Learned estimates of DFT results (not first-principles results).

ML-DFT (r2SCAN) run on La2W2N3 [P2_1/c] finished: ρ × λ (worst axis) = 59 ×10⁻¹⁶ Ω m²